Surrogate-model predictions

At the ML-estimated HSE06 hybrid DFT level, the Cl_O-P_Al associate in alpha-Al2O3 (R-3c, no. 167) shows a pair binding energy (positive if bound) for Cl_O (q = +1) + P_Al (q = -4) -> (Cl_O–P_Al) (q = -3) of 3.1 eV.
According to ML-HSE06 hybrid DFT, Li on Hf's site next to Zr on Hf's site in monoclinic HfO2 (P21/c) has a pair binding energy (positive if bound) for Li_Hf (q = -1) + Zr_Hf (q = 0) -> (Li_Hf–Zr_Hf) (q = -1) of 0.07 eV.